Properties predicted by machine learning for known or invented materials.

We ran ML-DFT-r2SCAN on DyVC₂ (I4/mcm, No. 140) (remark: 4f moments left out) and found that its magnetic moment is 0.000 Bohr magnetons per atom. We ran ML-DFT-r2SCAN on SrSi₄As₂PdO₁₃ (P2₁, No. 4) (300 K) and found that its median heat-carrier speed is 2.58 km/s. When LiSrLuS₃ (C2/m, No. 12) is calculated with ML-DFT-r2SCAN, the estimated minimum vertical gap between the valence and conduction bands is 2.28 eV. When Sr₂Pt₃MnAl₄ (P4̄m2, No. 115) is calculated with ML-DFT-r2SCAN, the ε2^inter(1.5 eV) is 23.4.